# Approximate values from a learned model for real and hypothetical materials (not simulated directly)

compound, method, remark, electron barrier [eV]
TiCu₂Al contact on GaN(0001̄), ML-r2SCAN with HSE06 band edges, this method failed a lab check, 0.9
VPt contact on ZnO(0001), ML-r2SCAN with HSE06 band edges, this method failed a lab check, -0.7
OsB2 on 4H-SiC(0001), ML-r2SCAN with HSE06 band edges, this method failed a lab check, 1.7
ScNi₂Ga contact on SiGe(110), ML-r2SCAN with HSE06 band edges, this method failed a lab check, 0.5
TiCu2Al on CdS(000-1), ML-r2SCAN with HSE06 band edges, this method failed a lab check, 0.4
IrSn on Si(001), ML-r2SCAN with HSE06 band edges, this method failed a lab check, 0.6
ScCo contact on GaN(101̄0), ML-r2SCAN with HSE06 band edges, this method failed a lab check, 0.6
Co₂B contact on InGaP₂(001), ML-r2SCAN with HSE06 band edges, this method failed a lab check, 0.8
Lu₃Si₅ contact on diamond(100), ML-r2SCAN with HSE06 band edges, this method failed a lab check, 4.4
"HfGe2 on Si(111), with segregated Er", ML-r2SCAN with HSE06 band edges, this method failed a lab check; 4f levels left out, 0.4
Ta₂Se contact on 6H-SiC(0001̄), ML-r2SCAN with HSE06 band edges, this method failed a lab check, 1.3
"Zr₃Cu₄Si₂ contact on Si(111), with Ba segregated at the interface", ML-r2SCAN with HSE06 band edges, this method failed a lab check, 0.3
ZrSi₂ contact on ZnO(0001), ML-r2SCAN with HSE06 band edges, this method failed a lab check, -0.8
Ti₃SiC₂ contact on ZnO(0001), ML-r2SCAN with HSE06 band edges, this method failed a lab check, -0.6
ZrGa2 on Ga2AsSb(001), ML-r2SCAN with HSE06 band edges, this method failed a lab check, 0.1
ScB₂ contact on Ge(100), ML-r2SCAN with HSE06 band edges, this method failed a lab check, 0.4